Ga$_{6}$ZnPb$_{5}$S$_{15}$ (#40) by ML-r2SCANh -> electronic part of the relative permittivity (ε$_{el}$) 6.44
Cu$_{2}$Mg$_{4}$La$_{2}$K$_{12}$O$_{15}$ (#10) by ML-HSE06 -> electronic part of the relative permittivity (ε$_{el}$) 2.97
Tl$_{3}$NbBrCl$_{5}$O$_{3}$ (#2) by ML-r2SCAN and r2SCAN+rVV10 -> electronic part of the relative permittivity (ε$_{el}$) 4.62
Sn$_{7}$Hf$_{3}$O$_{20}$ (#65) by ML-r2SCANh -> electronic part of the relative permittivity (ε$_{el}$) 3.95
Mg$_{2}$BaAs$_{2}$ (#164) by ML-HSE06 -> electronic part of the relative permittivity (ε$_{el}$) 7.79
ZrZnBa$_{2}$S$_{5}$ (#36) by ML-HSE06 -> electronic part of the relative permittivity (ε$_{el}$) 5.63
SnCd$_{2}$V$_{4}$ThO$_{16}$ (#1) by ML-r2SCAN -> electronic part of the relative permittivity (ε$_{el}$) 4.19
KNi$_{4}$P$_{3}$O$_{12}$ (#58) by ML-r2SCAN+U and HSE06 -> electronic part of the relative permittivity (ε$_{el}$) 2.99